Estimates, from a fitted model

For each compound: ML-estimated direct band gap [electron-volts]; ML-estimated thermal conductivity [W/(m K)]; ML-estimated melting point [K]
Bi1.7Sb0.3Te3: 0.14, 1.19, 855
LiI0.89Br0.11: 5.47, 0.85, 747
lithium metathiogermanate: 3.77, 4.23, 1013
Hf6BN9: 2.12, 4.56, 2468
Cs2Sn2Pd: 1.14, 0.69, 882
Na2HoI5: 3.77, 0.52, 859
Ge0.03Sn0.97Se0.97S0.03: 0.97, 1.11, 975
Se2C: 3.17, 4.44, 288
CrSiSbO6: 3.71, 8.2, 1846
ScCuSe2: 1.60, 2.16, 1495
NdLiS2: 3.27, 1.99, 1722
Be4Te3Se: 3.26, 26.7, 1848
K3BaLi7S6: 4.25, 2.17, 1301
KIF4: 5.23, 0.81, 533
BiAsRh: 0.54, 5.8, 1257
Mo2CCl8: 2.23, 1.94, 503
Cs2YAgCl6 (space group Fm-3m): 5.55, 0.476, 965
Er(SiP)3: 1.24, 4.32, 1523
PdI4Br3Cl: 1.31, 0.85, 356
PrTmN2: 1.25, 4.05, 2568
Cd0.87Zn0.13O: 2.10, 4.16, 1494
Si2Se7 (space group P2_1/c): 2.38, 1.79, 623
SrTmAgSe3: 2.44, 1.03, 1507
Zn3Bi2Se2 (space group C2/m): 0.55, 1.15, 965